ML-DD-r2SCANH with spin-orbit coupling predicts that AlVO<sub>4</sub> in Cmcm, No. 63 has an estimated band gap of 6.06 eV.